NdAl2Ni9 (P4/mmm), Al and Nd on each other's sites, charge: 0 by ML-r²SCAN -> formation energy of a close antisite pair 0.59 eV
Y2Ge2O7 (P21/c), Y and O on each other's sites, charge: 0 by ML-r²SCAN -> formation energy of a close antisite pair 9.11 eV
AgCuI3 (P-1, #2), one silver and one copper atom with their lattice sites swapped, charge: 0 by ML-r²SCAN -> formation energy of a close antisite pair 0.24 eV
Co3IrSe4Th8 (R-3m, #166), one cobalt and one iridium atom with their lattice sites swapped, charge: 0 by ML-r2SCAN+rVV10 -> formation energy of a close antisite pair -0.12 eV